compound & space group & system & functional & remark & result \\
\hline
melt-quenched amorphous magnesium indium oxide (In/(Mg+In) = 0.09) & - & - & ML-r2SCAN+rVV10 & a learned potential made the glass & tensile modulus 124 GPa \\
melt-quenched amorphous SiAlLaO$_{x}$ (Si:Al:La = 56:25:19) & - & - & ML-HSE & a learned potential made the glass & estimated E$_{g}$ including tail states 5.69 eV \\
Ca$_{2}$NiRh$_{6}$Tb$_{6}$ & C2/m, no. 12 & - & ML-r²SCAN & - & plasma energy ħω_p 2.94 eV \\
CsKO$_{12}$Se$_{4}$Y$_{2}$ & P2$_{1}$/c, no. 14 & (0 1 0)-oriented surface, from the bulk band edges & ML-HSE & - & VBM depth below vacuum 6.95 eV \\
melt-quenched amorphous Ge–Sb–Te (12 at.% Ge, 14 at.% Sb and 74 at.% Te) & - & - & ML-r2SCAN+rVV10 & a learned potential made the glass & density 5.68 g cm⁻³ \\
amorphous Co78Zr6Al11Si5 & - & - & ML-r²SCAN & a learned potential made the glass & formation energy per atom (E$_{form}$) -0.07 eV per atom \\
amorphous Ge42Sb9As7Se23Te19 & - & - & ML-r2SCAN+D3 & a learned potential made the glass & formation energy per atom (ΔE$_{f}$) 0.00 eV per atom \\
BO$_{6}$SbTe & Pmma, no. 51 & - & ML-r2SCAN+U & without LO-TO splitting & maximum zone-center phonon frequency (no LO-TO splitting) 1216 cm-1 \\
F$_{8}$Ni$_{2}$Sr & I422, no. 97 & - & ML-HSE & - & high-frequency relative permittivity 2.59 \\
tetragonal AlInP$_{2}$(001) [zincblende (100)]/cubic ScNiSb(110) heterostructure & - & - & ML-r2SCAN+rVV10 with HSE06 band edges & - & ΔE$_{v}$ (film relative to the substrate) -1.11 eV \\
Bi2IrO5 & Pbam & - & ML-r2SCAN+rVV10 & - & ΔH$_{f}$ -1.13 eV per atom \\
Al$_{2}$S$_{4}$Y & P4/nnc, no. 126 & (1 0 0)-oriented surface, from the bulk band edges & ML-r²SCAN & - & VBM depth below vacuum 5.45 eV \\